1. YNiSb (110) on CaIr₂P₂ (101̄0): ML-r2SCAN+rVV10 (remark: this method failed a lab check) work of interfacial separation 2.23 J m⁻²
2. Ta (110) on CuInSe₂ (110): ML-r2SCAN+rVV10 (remark: this method failed a lab check) work of interfacial separation 2.64 J m⁻²
3. ZrB₁₂ (100) on InP (100): ML-r2SCAN+rVV10 (remark: this method failed a lab check) work of interfacial separation 2.22 J m⁻²
4. Pnma Tl2BeF4(001) on F-43m AlP(110): ML-r2SCAN+rVV10 (remark: this method failed a lab check) work of interfacial separation 0.72 J m⁻²
5. LaRh (010) on rhombohedral MoS₂ (0001): ML-r2SCAN+rVV10 (remark: this method failed a lab check) work of interfacial separation 1.06 J m⁻²
6. WB₂ (0001) on LaNi₂ (111): ML-r2SCAN+rVV10 (remark: this method failed a lab check) work of interfacial separation 3.99 J m⁻²
7. SiB₃ (110) on La₃TaO₇ (110): ML-r2SCAN+rVV10 (remark: this method failed a lab check) work of interfacial separation 2.04 J m⁻²
8. Fm-3m ThN(111) on P-62m SrAs(10-10): ML-r2SCAN+rVV10 (remark: this method failed a lab check) work of interfacial separation 1.96 J m⁻²
9. SrWO₄ (001) on AlGaN₂ (100) [wurtzite (11-20)]: ML-r2SCAN+rVV10 (remark: this method failed a lab check) work of interfacial separation 2.16 J m⁻²
10. R-3m Cs2O(0001) on Pna21 MgSiN2(120): ML-r2SCAN+rVV10 (remark: this method failed a lab check) work of interfacial separation 0.34 J m⁻²
11. AlGaAs₂ (100) [zincblende (110)] on Y₃Ge₄ (001): ML-r2SCAN+rVV10 (remark: this method failed a lab check) work of interfacial separation 1.42 J m⁻²
12. orthorhombic CaSnO₃ (010) on AlInP₂ (001) [zincblende (100)], lattice match 4: ML-r2SCAN+rVV10 (remark: this method failed a lab check) work of interfacial separation 1.53 J m⁻²